# ML estimates for materials that may not exist (not calculations)

Task: estimate the ML-r2SCAN result for KNaCa4Zn4P6 (C2/c).
Answer: bulk elastic modulus 54 GPa

Task: estimate the ML-r2SCAN result for Sr2BiN2 (No. 127).
Answer: bulk elastic modulus 46.4 GPa

Task: estimate the ML-r2SCAN result for Na3TmSi2O7 (P63).
Answer: bulk elastic modulus 82 GPa

Q: What does ML-r2SCAN+rVV10 give for BaSbO2I (No. 63)?
A: The bulk elastic modulus is 43.4 GPa.